orthorhombic lanthanum gallate (110) on a zircon-type hafnium silicate (100) substrate by ML-r²SCAN+rVV10 with HSE06 band edges -> ΔE$_{v}$ (LaGaO$_{3}$ relative to HfSiO$_{4}$) 0.58 eV
P4/nmm LaOF(100) on Cmc21 Al4CO4(110) by ML-r²SCAN+rVV10 with HSE06 band edges -> ΔE$_{v}$ (LaOF relative to Al$_{4}$CO$_{4}$) -0.60 eV